Wherever a method is named below, the value is a machine-learned estimate of what it would give, not a calculation or measurement. Some random noise has been added.

In the case of cubic BN with an extra Na atom between lattice sites sitting right next to Ni at a site normally held by B, the complex binding energy (sum of the two neutral formation energies minus that of the neutral pair) from surrogate HSE06 is about 2.2 eV.
Entry for an adsorbed Co atom and one Mo atom adsorbed on the sheet on neighbouring sites in monolayer WSe2: surrogate HSE06 neutral complex binding energy = 1.9 eV.
Modelling a single H interstitial next to Bi on the O sublattice in monoclinic ZrO2 with surrogate HSE06, one finds that the pair binding energy (neutral charge states, negative if unbound) is about 2.2 eV.
When substitutional As on the Se site with the Cl_Se substitutional defect as its nearest neighbour in zinc-blende ZnSe is treated with surrogate HSE06, the pair dissociation energy (energy needed to split the neutral pair into isolated neutral defects) is 2.9 eV.
Note that the surrogate HSE06 pair binding energy (energy of the isolated neutral defects minus that of the neutral pair) for substitutional Y on the Al site adjacent to a single Pd atom replacing Al in α-Al2O3 is 0.69 eV.
